Estimates, from a fitted model

Columns: ML-estimated Debye temperature θ_D [kelvin]; ML-estimated formation enthalpy [eV/atom]; ML-estimated coefficient of linear thermal expansion [10⁻⁶ K⁻¹]; ML-estimated total thermal conductivity [W/(m K)]; ML-estimated modulus of compression [gigapascals]
SbSrPd 221 -1.0 16.8 19.7 60
Mn$_3$Te$_6$Ge$_2$ (P$\bar{3}$1c) 156 -0.34 12.9 1.50 29.1
BaCuHg 145 -0.30 21.6 15.6 31.8
HfSnSe2 198 -1.1 11.5 12.8 60
Mn$_6$CoP$_2$ 459 -0.39 16.2 4.20 127
La3Na4Ge4 258 -0.56 20.6 2.48 43.8
TaSnRh 310 -0.51 6.9 8.6 167
CsHoTe$_4$ 162 -1.1 21.4 0.79 28.5
Zn$_{5.315}$Cd$_{5.315}$Co$_{2.34}$ 260 -0.05 19.1 29.6 85
Rb2EuSiSe4 164 -1.5 22.8 0.89 23.5
KNi$_2$Sb$_2$ 187 -0.35 27.0 15.1 36.8
CaZn$_3$Ru$_4$O$_{12}$ 503 -1.6 8.7 3.08 215
ZnCr2Sn2Bi2O11 421 -1.8 8.0 1.96 149
Pr0.97Nd0.03Co1.8As2 (I4/mmm) 308 -0.80 16.1 10.0 81
Ta$_{0.96}$Zr$_{0.04}$ 261 -0.02 6.5 38.8 198
Ba$_4$Li$_3$Al$_4$SbO$_{14}$ 413 -3.0 12.0 1.59 89